Calculated results with some random noise added

Q: What does approximate HSE06 give for C at the N position adjacent to C at the Si position in beta-Si3N4 in P63/m?
A: The pairing energy (positive = bound) for C_N (q = 0) + C_Si (q = 0) → (C_N–C_Si) (q = 0) is 0.79 eV.

Q: What does approximate HSE06 give for Be at the Ga position adjacent to an interstitial F atom in wurtzite GaN in P63mc (remark: Be_Ga–F_i can rearrange into a lower defect; F_i can rearrange into a lower defect)?
A: The pairing energy (positive = bound) for neutral defects is 1.98 eV.

Task: estimate the approximate HSE06 result for substitutional N adjacent to substitutional Se in Si-I.
Answer: pairing energy (positive = bound) for N_Si (q = 0) + Se_Si (q = 0) → (N_Si–Se_Si) (q = 0) 2.5 eV

Task: estimate the approximate HSE06 result for N at the O position adjacent to an interstitial F atom in bixbyite In2O3 (remark: N_O–F_i(+1) can rearrange into a lower defect; the host may rearrange around N_O–F_i(+1); N_O–F_i can rearrange into a lower defect; F_i can rearrange into a lower defect).
Answer: pairing energy (positive = bound) for N_O (q = +2) + F_i (q = -1) → (N_O–F_i) (q = +1) 0.91 eV

Task: estimate the approximate HSE06 result for C at the O position adjacent to C at the O position in alpha-quartz SiO2 in P3221 (remark: C_O–C_O(-2) has rearranged away from the named sites).
Answer: pairing energy (positive = bound) for C_O (q = -1) + C_O (q = -1) → (C_O–C_O) (q = -2) 1.41 eV

Q: What does approximate HSE06 give for Nb at the Hf position adjacent to Si at the Hf position in monoclinic HfO2 in P21/c?
A: The pairing energy (positive = bound) for E_F at midgap is 0.26 eV.

Q: What does approximate HSE06 give for F at the O position adjacent to Ti at the Mg position in MgO in Fm-3m?
A: The pairing energy (positive = bound) for F_O (q = +1) + Ti_Mg (q = 0) → (F_O–Ti_Mg) (q = +1) is -0.17 eV.

Q: What does approximate HSE06 give for Be at the Ga position adjacent to Mg at the Ga position in zinc blende GaAs in F-43m?
A: The pairing energy (positive = bound) for Be_Ga (q = -1) + Mg_Ga (q = -1) → (Be_Ga–Mg_Ga) (q = -2) is -0.4 eV.

Q: What does approximate HSE06 give for Ag at the Cd position adjacent to Ga at the Cd position in zinc blende CdTe?
A: The pairing energy (positive = bound) for E_F at midgap is 0.23 eV.

Q: What does approximate HSE06 give for substitutional Mg adjacent to substitutional Sn in cubic diamond (C)?
A: The pairing energy (positive = bound) for neutral defects is 5.17 eV.

Task: estimate the approximate HSE06 result for Na at the Sr position adjacent to an O-site vacancy in tetragonal SrTiO3 in I4/mcm (remark: sensitive to the host's soft mode; the perfect host can distort, which the reference lacks).
Answer: pairing energy (positive = bound) for E_F at the CBM -0.02 eV

Q: What does approximate HSE06 give for La at the Zr position adjacent to N at the O position in monoclinic ZrO2 in P21/c?
A: The pairing energy (positive = bound) for La_Zr (q = -1) + N_O (q = -1) → (La_Zr–N_O) (q = -2) is -0.33 eV.

Task: estimate the approximate HSE06 result for C at the O position adjacent to Cl at the O position in monoclinic Ga2O3 (remark: C_O–Cl_O(+5) may not be converged; the host may rearrange around C_O–Cl_O(+5)).
Answer: pairing energy (positive = bound) for C_O (q = +4) + Cl_O (q = +1) → (C_O–Cl_O) (q = +5) -0.74 eV

Q: What does approximate HSE06 give for C at the N position adjacent to Ca at the Al position in w-AlN?
A: The pairing energy (positive = bound) for neutral defects is 1.16 eV.

Task: estimate the approximate HSE06 result for Ga at the Hf position adjacent to an O-site vacancy in ordered Hf0.5Zr0.5O2 in Pc (alloy with ordered site occupancy).
Answer: pairing energy (positive = bound) for Ga_Hf (q = 0) + V_O (q = +2) → (Ga_Hf–V_O) (q = +2) 0.68 eV

Task: estimate the approximate HSE06 result for C at the As position adjacent to Si at the B position in c-BAs.
Answer: pairing energy (positive = bound) for C_As (q = -1) + Si_B (q = +1) → (C_As–Si_B) (q = 0) 1.36 eV

Q: What does approximate HSE06 give for S at the C position adjacent to a Si-on-C antisite in 4H-SiC?
A: The pairing energy (positive = bound) for S_C (q = +1) + Si_C (q = 0) → (S_C–Si_C) (q = +1) is 0.11 eV.

Task: estimate the approximate HSE06 result for Mg on Sc's site next to Si on Sc's site in cubic Sc2O3 in Ia-3.
Answer: pairing energy (positive = bound) for E_F at midgap 0.53 eV

Task: estimate the approximate HSE06 result for F at the S position adjacent to Nb at the Mo position in 2H-MoS2.
Answer: pairing energy (positive = bound) for F_S (q = 0) + Nb_Mo (q = -1) → (F_S–Nb_Mo) (q = -1) 0.11 eV

Q: What does approximate HSE06 give for F at the O position adjacent to N at the O position in HfSiO4 in I41/amd (remark: the host may rearrange around F_O–N_O(-2); the host may rearrange around F_O(-1))?
A: The pairing energy (positive = bound) for F_O (q = -1) + N_O (q = -1) → (F_O–N_O) (q = -2) is 0.09 eV.

Task: estimate the approximate HSE06 result for C at the O position adjacent to Ti at the Al position in α-Al2O3 in R-3c.
Answer: pairing energy (positive = bound) for C_O (q = 0) + Ti_Al (q = +1) → (C_O–Ti_Al) (q = +1) 0.84 eV

Task: estimate the approximate HSE06 result for B on Si's site next to P on Si's site in zinc-blende SiGe in F-43m (an ordered alloy) (remark: B_Si–P_Si(0) can rearrange into a lower defect; B_Si(-1) can rearrange into a lower defect; P_Si(+1) can rearrange into a lower defect).
Answer: pairing energy (positive = bound) for B_Si (q = -1) + P_Si (q = +1) → (B_Si–P_Si) (q = 0) 0.72 eV

Q: What does approximate HSE06 give for Si at the Al position adjacent to an interstitial H atom in zinc blende AlAs?
A: The pairing energy (positive = bound) for neutral defects is 2.34 eV.

Q: What does approximate HSE06 give for W at the In position adjacent to the O self-interstitial in InGaZnO4 in P2/m (alloy with ordered site occupancy)?
A: The pairing energy (positive = bound) for W_In (q = +1) + O_i (q = 0) → (W_In–O_i) (q = +1) is 2.03 eV.